None of the values below was calculated or measured; each is a machine-learned estimate of what the named method would yield. Some random noise has been added.

According to ML-estimated r2SCAN, the best-site segregation energy for an interstitial Cr atom at the interface of Si(001) with an overlayer of PtSn2 (remark: an idealized interface) equals about -2.0 eV.
For the 1NN complex of the C_i defect with the B-on-Ge substitution in SiGe, the pair binding energy (neutral charge states, negative if unbound) expected from ML-estimated HSE06 is 2.2 eV.
For one Pt atom in an interstitial position located at the Si(110)/RhSi boundary (remark: an idealized interface), the interface segregation energy (referenced to the dopant inside the semiconductor, negative if the best interface site attracts it) expected from ML-estimated r2SCAN is -1.7 eV.
With the ML-estimated r2SCAN functional, the best-site segregation energy for an extra Na atom between lattice sites at the interface that Si(111) forms with Rh (fcc) (remark: an idealized interface) works out to -2.2 eV.
